Surrogate-model predictions

A single Mo atom replacing Hf immediately neighbouring an extra Cu atom between lattice sites in polar orthorhombic HfO2 was studied in ML-predicted HSE06, where its binding energy of the complex formed via Mo_Hf(-1) + Cu_i(+1) → Mo_Hf–Cu_i(0) equals 0.76 eV.
Ga on Si's site next to interstitial Na in 3C-SiC was studied in ML-predicted HSE06, where its charge-conserving binding energy for Ga_Si(-1) + Na_i(+1) → Ga_Si–Na_i(0) equals 0.69 eV.
Within ML-estimated HSE06, the nearest-neighbour configuration of Ge substituting for Al and the Na interstitial in α-Al2O3 is found to have a neutral complex dissociation energy of 3.58 eV.
Within ML-predicted HSE06, S substituting for O immediately neighbouring an interstitial H atom in quartz-type GeO2 is found to have a charge-conserving binding energy for S_O(0) + H_i(+1) → S_O–H_i(+1) of 0.22 eV.
Ti at a Ga site paired with Zn replacing a Ga atom in wurtzite GaN was studied in ML-predicted HSE06, where its binding energy for Ti_Ga(+1) + Zn_Ga(-1) → Ti_Ga–Zn_Ga(0) equals 0.62 eV.
A defect pair of a Cr interstitial defect and a vanadium interstitial defect in Si-I was studied in ML-estimated DFT-HSE06, where its pair binding energy (positive means attraction) for (Crᵢ–vanadiumᵢ)⁺¹ formed from Crᵢ⁺¹ + vanadiumᵢ⁰ equals 1.03 eV.
A nearest-neighbor pair of a Zr atom occupying an In site and Sc in place of one In atom in bixbyite In2O3 was studied in estimated HSE06, where its fixed-charge binding energy for Sc_In(0) + Zr_In(+1) → Sc_In–Zr_In(+1) equals 0.08 eV.
Within surrogate HSE06, Cl on the O site paired with Nb replacing an Y atom in bixbyite Y2O3 is found to have a binding energy (positive if they attract) (Cl_O(+1) + Nb_Y(+2) → Cl_O–Nb_Y(+3)) of -0.18 eV.